Ge28H18B6 (No. 2) by ML-HSE06 hybrid DFT -> estimated min. direct gap (incl. SOC) 1.41 eV
K24Si7Ni4GeO32 (No. 186), neutral V_Si center, Si-rich by ML-r2SCAN meta-GGA -> defect formation energy (no ionic relaxation) 15.4 eV